All results below come from a machine-learned surrogate that estimates what the named method would give; none is a calculation or measurement. Some random noise has been added.

The surrogate HSE data give the pair binding energy (energy released on pairing) for neutral pair from neutral constituents for Fe on Al's site next to interstitial Co in α-Al2O3 (R-3c) as about 2.6 eV.
Property: solute segregation energy (energy with the dopant at its preferred interface site less that with it in the semiconductor); system: the Hf (hcp)/Si(100) heterointerface hosting substitutional Al (remark: an idealized interface); surrogate r²SCAN value: -1.5 eV.
The surrogate r²SCAN number for the interfacial segregation energy of the P-on-Si substitution at the interface of Si(111) with an overlayer of ScNiSi (remark: an idealized interface) is -1.58 eV.
Surrogate r²SCAN predicts the segregation energy (minimum dopant energy over interface sites minus its energy within the semiconductor) for an extra vanadium atom between lattice sites at the interface of Sn on Si(111) (remark: an idealized interface) to be -1.5 eV.
The table lists the surrogate r2SCAN+rVV10 relaxed separation energy per unit area for the CuPd(110)/RuO2(100) interface with 11.3 H atoms per square nanometre (remark: this method has passed no lab check, and failed one on pairs that react) as 1.6 J/m2.
For a system consisting of one Ni atom in an interstitial position trapped by a complex of one vacancy and one N on adjoining lattice sites in silicon-I, the surrogate HSE interstitial trapping energy (energy before capture minus energy after, neutral charge states throughout) is 3.1 eV.
The surrogate HSE prediction for the binding energy (positive if they attract) (between neutral defects) of a Pt–Br defect pair (Pt(i)–Br(Si)) in diamond cubic Si (Fd-3m) is 1.9 eV.
In the case of an interstitial F atom at the interface between CaAl2 and Si(111) (remark: an idealized interface), the best-site segregation energy from surrogate r²SCAN is -3.4 eV.
Entry for substitutional Mg on the Si site at the junction of V3Pd and Si(110) (remark: an idealized interface): surrogate r²SCAN bulk-to-interface transfer energy (dopant energy at the best interface site minus that in the semiconductor) = about -2.92 eV.
Here the relaxed film-substrate work of separation for the Fe(110)/Sc2O3(110) junction incorporating 10.3 atoms of H per square nanometre (remark: not checked against measurements) is given by surrogate r²SCAN as about 0.9 J/m2.
With surrogate HSE, the binding energy of the complex (neutral defects, isolated defects minus complex) for a La–Ca defect pair (La(Si)–Ca(Si)) in 3C-silicon carbide (F-43m, no. 216) is 0.4 eV.
What does surrogate HSE give for the E_b (neutral pair from neutral constituents, energy released on pairing) of Nb on Si's site next to Sn on Si's site in zinc-blende SiGe (F-43m, an ordered alloy)? 0.39 eV.
For the relaxed separation work for the In(101)/Ti5Si3(10-10) boundary decorated with 2.6e14 C atoms per square centimetre (remark: this method has passed no lab check, and failed one on pairs that react), the surrogate r2SCAN+rVV10 value is 1.53 J/m2.
Applied to a defect pair of zinc in an interstitial position and tantalum in an interstitial position in zinc-blende Si0.5Ge0.5 (ordered alloy structure), surrogate HSE gives the binding energy (isolated defects minus complex) for neutral defects as 1.01 eV.
Note that the surrogate HSE pair binding energy (energy cost of separating the pair) for neutral pair from neutral constituents for Bi on Ge's site next to Pd on Ge's site in zinc-blende SiGe (F-43m, an ordered alloy) is 1.49 eV.
Property: minimum segregation energy (interface minus semiconductor interior, at the most favourable site); system: substitutional As at the interface of amorphous Hf0.6Mg0.4O1.6 on Si(100) (remark: an idealized interface; a learned potential made the glass); surrogate r²SCAN value: -0.5 eV.
